Estimated by a model fitted to DFT

| compound | symmetry | case | functional | result |
|---|---|---|---|---|
| m-HfO2 | - | P_O-Zr_Hf complex | ML-HSE06 | binding energy with pair and constituents neutral 0.06 eV |
| α-quartz SiO2 | - | As_Si-N_i pair | ML-estimated HSE06 | binding energy with the Fermi level at the valence band's top -2.21 eV |
| beta-SiC | - | Te at a Si site paired with a Mn interstitial | ML-HSE06 | binding energy for E_F pinned at the conduction band's bottom 0.46 eV |
| wurtzite GaN | - | single Li interstitial next to Ge occupying one Ga site | surrogate HSE06 | binding energy for E_F pinned at the conduction band's bottom -0.47 eV |
| β-Ga2O3 | - | complex of Cl substituting for O and Te on the O site | ML-HSE06 | charge-conserving binding energy for Cl_O(+1) + Te_O(+2) → Cl_O–Te_O(+3) -0.29 eV |
| hexagonal La2O3 | - | nearest-neighbor pair of an extra, interstitial nickel atom and carbon on the oxygen site | ML-estimated HSE06 | fixed-charge binding energy (q = +2) 1.18 eV |
| ZB GaAs | - | nearest-neighbour configuration of the N-on-As substitution and F occupying one As site | ML-predicted HSE06 | binding energy of the pair in charge state 0 0.5 eV |
| alpha-Al2O3 | - | Li_Al substitutional defect as a nearest neighbour of a single Be atom replacing Al | ML-estimated HSE06 | binding energy (attraction positive) for Be_Al(+1) + Li_Al(+1) → Be_Al–Li_Al(+2) 0.53 eV |
| wurtzite AlN | - | Fe_i-H_i complex | ML-HSE06 | energy released by the reaction Fe_i(+1) + H_i(-1) → Fe_i–H_i(0) 1.22 eV |
| monoclinic ZrO2 | - | single Zr atom replacing O in the first coordination shell of Hf occupying one Zr site | ML-predicted HSE06 | charge-conserving binding energy for Hf_Zr(0) + Zr_O(+1) → Hf_Zr–Zr_O(+1) 0.21 eV |
| diamond-cubic Ge | Fd-3m | complex of In at a Ge site and an extra, interstitial Cl atom | ML-estimated HSE06 | charge-neutral pair binding energy 1.22 eV |
| wurtzite ZnO | - | nearest-neighbor pair of interstitial potassium and a sulfur atom occupying an oxygen site | ML-HSE06 | complex binding energy, S_O(0) + K_i(+1) → S_O–K_i(+1) 0.09 eV |
| C | Fd-3m | complex of a Be atom occupying a C site and interstitial Cu | surrogate HSE06 | fixed-charge binding energy (q = +1) 2.66 eV |